Machine-learning estimates for materials that may not exist (not first-principles results).

monoclinic lanthanum germanide La4Ge7 (space group C2/m) was studied in ML-r²SCAN, where its hydrostatic bulk modulus equals 65 GPa.
Within ML-r²SCAN, Ca2TaPd4Zn3 (space group P-4m2) is found to have a hydrostatic bulk modulus of 96 GPa.
Within ML-r2SCAN+rVV10, triclinic C8H7CoFO5 (space group P-1) is found to have a hydrostatic bulk modulus of 20 GPa.
Within ML-r²SCAN, orthorhombic SrLaZn2Ga2Mo8 (space group Pma2) is found to have a hydrostatic bulk modulus of 116 GPa.